Surrogate-model predictions

Q: What does ML-estimated DFT-HSE06 give for the Si$_{Hf}$–Hf$_{i}$ pair in monoclinic hafnium dioxide (remark: shallow levels aren't counted)?
A: The charge-state transition level (4+/3+) referenced to the VBM is 3.3 eV.